Machine-learning estimates, not calculations

With surrogate HSE06, we obtain for interstitial Cu next to interstitial Mn in 4H-SiC a charge-conserving binding energy for Cu_i(+1) + Mn_i(0) → Cu_i–Mn_i(+1) of 0.71 eV.
With ML-estimated HSE06, we obtain for silver replacing a hafnium atom next to substitutional lithium on the hafnium sublattice in polar orthorhombic HfO2 a Fermi-level-dependent binding energy at mid-gap of -1.09 eV.
Calculations on the nearest-neighbour pair of Cr at an interstitial site and Co at an interstitial site in bixbyite In2O3 in Ia-3 with estimated HSE06 yield a binding energy (positive if they attract) (Fermi level at the host's own trapped hole's level) of -2.16 eV.
Calculations on interstitial Cu with an extra Ga atom between lattice sites as its nearest neighbour in monoclinic Ga2O3 with ML-estimated HSE06 yield a complex binding energy with E_F at the host's own trapped hole's level of -1.46 eV.
Calculations on yttrium on the aluminum site beside sulfur on the nitrogen site in wurtzite AlN with ML-HSE06 yield an energy gain upon S_N(0) + Y_Al(0) + e⁻ → S_N–Y_Al(-1) of 0.17 eV.
Calculations on a nearest-neighbor pair of interstitial Fe and Cd replacing a Ga atom in wurtzite GaN with surrogate HSE06 yield an energy released by the reaction Cd_Ga(-1) + Fe_i(+2) → Cd_Ga–Fe_i(+1) of 1.43 eV.